a-Ge0.08Si0.22As0.25S0.45 by an ML model of a learned potential → dens. 2.56 g cm⁻³
a-Ta0.6Al0.29Si0.11O2.155 by an ML model of a learned potential → dens. 5.40 g cm⁻³
a-Ga0.12As0.42S0.46 by an ML model of a learned potential → dens. 3.52 g cm⁻³
a-Al0.56Ge0.44O1.72 by an ML model of a learned potential → dens. 3.31 g cm⁻³
amorphous As68Te32 by an ML model of a learned potential → dens. 5.11 g cm⁻³
amorphous As15Ga11Se57Te17 by an ML model of a learned potential → dens. 4.66 g cm⁻³
amorphous Ta44U37Si19 oxynitride with 18% N by an ML model of a learned potential → dens. 5.46 g cm⁻³
a-Si0.5Ta0.31Y0.19O2.06 by an ML model of a learned potential → dens. 4.44 g cm⁻³
a-Ga0.13S0.87 by an ML model of a learned potential → dens. 2.29 g cm⁻³
a-P0.81Ti0.12Sc0.07O2.37 by an ML model of a learned potential → dens. 2.81 g cm⁻³
a-Al0.38Si0.35Sc0.27O1.675 by an ML model of a learned potential → dens. 2.85 g cm⁻³
a-Si0.42La0.33Ta0.19Al0.06O1.9 by an ML model of a learned potential → dens. 4.89 g cm⁻³
amorphous Si76Ta24 oxide by an ML model of a learned potential → dens. 3.36 g cm⁻³
amorphous Si19Sb11Se49S21 by an ML model of a learned potential → dens. 3.40 g cm⁻³
a-Al0.1As0.15Se0.3S0.45 by an ML model of a learned potential → dens. 3.16 g cm⁻³
amorphous Si53Al26Sr16Sc5 oxynitride with 30% N by an ML model of a learned potential → dens. 3.10 g cm⁻³
amorphous As13Si87 by an ML model of a learned potential → dens. 3.85 g cm⁻³
a-Ga0.28Ge0.15Se0.57 by an ML model of a learned potential → dens. 4.57 g cm⁻³
a-Si0.93Sc0.07O1.96 by an ML model of a learned potential → dens. 2.24 g cm⁻³
a-Ge0.09Si0.17As0.24Sb0.18Te0.32 by an ML model of a learned potential → dens. 4.99 g cm⁻³
a-Ga0.39As0.15Te0.46 by an ML model of a learned potential → dens. 5.06 g cm⁻³
amorphous Sr61Sb39 oxynitride with 20% N by an ML model of a learned potential → dens. 4.50 g cm⁻³
a-As0.43P0.06Se0.51 by an ML model of a learned potential → dens. 4.21 g cm⁻³
a-Ga0.11Si0.1Te0.79 by an ML model of a learned potential → dens. 5.16 g cm⁻³
a-Ga0.03Sb0.17Te0.06Se0.74 by an ML model of a learned potential → dens. 4.82 g cm⁻³
a-Y0.43Si0.39Al0.18O1.695 by an ML model of a learned potential → dens. 3.75 g cm⁻³
amorphous germanium yttrium oxynitride (Y/(Ge+Y) = 0.46, N/(N+O) = 0.4) by an ML model of a learned potential → dens. 4.72 g cm⁻³
a-Si0.67La0.3Zr0.03O1.85 by an ML model of a learned potential → dens. 3.63 g cm⁻³
amorphous As61Y39 oxynitride with 37% N by an ML model of a learned potential → dens. 4.73 g cm⁻³
a-Al0.51Si0.23Ta0.22Y0.04O1.835 by an ML model of a learned potential → dens. 4.03 g cm⁻³
a-Ge0.07Si0.3Te0.23S0.4 by an ML model of a learned potential → dens. 2.67 g cm⁻³
amorphous Si28Se48Te24 by an ML model of a learned potential → dens. 3.59 g cm⁻³